Rough figures, taken from calculations and perturbed at random

{"compound": "corundum (Al2O3)", "system": "carbon-silicon pair (CO–SiAl)", "method": "approximate HSE06", "E_c − ε(+2/+1) [eV]": 5.48}
{"compound": "α-quartz GeO2", "space_group": "P3121", "system": "Si on Ge's site next to interstitial H", "method": "approximate HSE06", "remark": "the host may rearrange around Si_Ge–H_i(-1); the host may rearrange around H_i(-1)", "E_b (Si_Ge^{0} + H_i^{-1} ⇌ (Si_Ge–H_i)^{-1}, positive means attraction) [eV]": 0.54}